A machine-learned model estimated all of the following values to approximate the stated functional; they are not calculations or measurements. Some random noise has been added.

In ML-DFT (r2SCAN), the segregation energy (energy change on moving the dopant from inside the semiconductor to its most stable interface site) associated with tellurium occupying one Ge site in the interfacial region of LaPt5/Ge(111) (remark: an idealized interface) is -2.35 eV.
For the best-site segregation energy for one chlorine atom in an interstitial position at the buried interface of Er3Si5-covered Ge(100) (remark: an idealized interface), the ML-DFT (r2SCAN) value is about -3.84 eV.
For substitutional selenium at the junction of ScIn3 and Si(100) (remark: an idealized interface), the best-site segregation energy expected from ML-DFT (r2SCAN) is -2.65 eV.
For the segregation energy (dopant energy at the best interface site minus that inside the semiconductor) for a substitutional phosphorus atom at the interface between Ti5Ge3 (Mn5Si3 type) and SiGe(110) (remark: an idealized interface), the ML-DFT (r2SCAN) value is about -1.59 eV.
The minimum segregation energy (interface minus semiconductor interior, at the most favourable site) obtained with ML-DFT (r2SCAN) for one tantalum atom in an interstitial position where Al (fcc) meets SiGe(110) (remark: an idealized interface) is -3.3 eV.
According to ML-DFT (r2SCAN), the segregation energy per atom (most stable interface position minus a position inside the semiconductor) for an extra manganese atom between lattice sites at the boundary between Si(100) and a film of YGe (CrB type) (remark: an idealized interface) equals -1.93 eV.
Question: For interstitial palladium at the junction of VB and Ge(100) (remark: an idealized interface), what is the dopant segregation energy (best interface site relative to the semiconductor interior, negative if the interface is preferred) in ML-DFT (r2SCAN)? Answer: -1.7 eV.
We consider antimony substituting for Si at the interface of YSb on SiGe(110) (remark: an idealized interface), for which the ML-DFT (r2SCAN) interfacial segregation energy is -1.9 eV.
The ML-DFT (r2SCAN) segregation energy (dopant energy at the best interface site minus that inside the semiconductor) for the tellurium-on-Ge substitution sitting between the ErSi film and the Ge(100) surface (remark: an idealized interface) is -2.21 eV.
Based on ML-DFT (r2SCAN), the dopant segregation energy for a single arsenic atom replacing Si in the interfacial region of Ir (fcc)/SiGe(110) (remark: an idealized interface) is estimated at -1.01 eV.
